Approximate values: calculated results with some random noise added.

Approximate r2SCAN | migration of the Ca interstitial in Al2O3 (R-3c, No. 167, corundum, 2+ charge state) | three-dimensional migration energy | 2.86 eV
The approximate r2SCAN prediction for the complex binding energy ((F_{O}–Zr_{Y})^0 from F_{O}^- + Zr_{Y}^+, positive if bound) of the F-Zr pair (F_{O}–Zr_{Y}) in cubic Y2O3 (Ia-3, No. 206) is about 0.5 eV.
Note that the approximate HSE06 segregation energy E_seg from the AlAs interior for Sb in place of As at the interface of AlAs on GaAs(001) (1.56×10¹⁴ per cm²) is about -0.27 eV.
The predicted complex binding energy ((Ge_{Al}–Si_{Al})^0 from Ge_{Al}^- + Si_{Al}^+, positive if bound) for the Ge-Si pair (Ge_{Al}–Si_{Al}) in wurtzite AlN (P63mc, No. 186), using approximate r2SCAN, is about 0.6 eV.
Approximate HSE06 + SOC conduction band offset ΔEc (positive if lower in Hg0.4375Mg0.5625S0.75Te0.25) for the interface of Hg0.4375Mg0.5625S0.75Te0.25 with MgSeTe (Te content 6.25%) (substrate: InP(001)): about 1.00 eV.
What does approximate r2SCAN give for the lowest obtained energy ΔE_min at 4.4 Å defect spacing and charge -1, measured from the closest-pair configuration of the Al-Si pair (Al_{Si}–Si_{C}) in 4H-SiC? about -0.47 eV.
At the approximate r2SCAN level, the solute partitioning energy from silicon into Si0.75Ge0.25 for Se in place of Ge or Si at the interface of Si0.75Ge0.25 on Si(001) (1.69×10¹⁴ per cm²) (remark: the alloy is an ordered stand-in) is 0.03 eV.
Our approximate HSE06 estimate of the complex binding energy (neutral defects, positive if bound) for Ge on Y's site next to interstitial O in cubic Y2O3 (Ia-3) is 1.7 eV.
Applied to Cd migration by the vacancy mechanism in ZnSe (F-43m, zinc-blende, on Zn's site, paired with a vacancy of Zn, charge -2), approximate r2SCAN gives the highest saddle-point energy for solute jumps as 1.2 eV.
The approximate r2SCAN functional places the segregation energy E_seg from the Si0.25Ge0.75 interior for the Ge/Si0.25Ge0.75(001) heterojunction with an interfacial Ge or Si atom replaced by Tl (0.79·10¹⁴ at./cm²) (remark: the alloy is an ordered stand-in) at -0.1 eV.
For Ga-vacancy-assisted migration of Ga-site Ca in GaN (P63mc, No. 186, wurtzite, 4- charge state) (remark: The guest and the vacancy have formal charges of one sign, so they may repel, and be kept together only by the definition), approximate HSE06 gives the highest saddle-point energy for solute jumps as about 0.78 eV.
According to approximate r2SCAN, the ΔEm for migration in the (0 0 1) plane for Cl migration by the interstitial mechanism in WS2 (P63/mmc, bulk 2H, charge +1) equals about 0.79 eV.
For a system consisting of the amorphous HfO2/crystalline Ta3Be interface, with 4.5 interfacial O atoms per nm² (remark: a learned potential made the glass), the approximate r2SCAN unrelaxed W_sep is about 3.68 J/m^2.
The value we adopt for the approximate HSE06 metastable E_CBM - E(3+/2+) of the C-F pair (C_{O}–F_{i}) in α-quartz SiO2 (P3221, No. 154) (remark: C_O–F_i(+3) can rearrange into a lower defect; C_O–F_i(+3) may not be converged; C_O–F_i can rearrange into a lower defect; the host may rearrange around C_O–F_i(+3)) is 5.95 eV.
Density functional theory with approximate r2SCAN+rVV10 with HSE06 band edges puts the conduction band offset ΔEc (positive if lower in MoTeSe) for CaI2 on MoTeSe at about 1.4 eV.
For the dopant segregation energy (interface minus Si bulk) of Tl in place of Ge or Si at the interface of Si0.75Ge0.25 on Si(001) (0.84×10¹⁴ per cm²) (remark: the alloy is an ordered stand-in), approximate r2SCAN yields -0.09 eV.
Next is F on O's site next to a vacancy of O in cubic Sc2O3 (Ia-3), where approximate r2SCAN puts the lowest obtained energy ΔE_min at 4.2 Å defect spacing and charge +3, measured from the closest-pair configuration at 0.4 eV.
The approximate HSE06 prediction for the complex binding energy (neutral defects, positive if bound) of the Si-Sr pair (Si_{Hf}–Sr_{Hf}) in monoclinic HfO2 (remark: the host may rearrange around Si_Hf–Sr_Hf(0); the host may rearrange around Sr_Hf(0)) is about 1.8 eV.
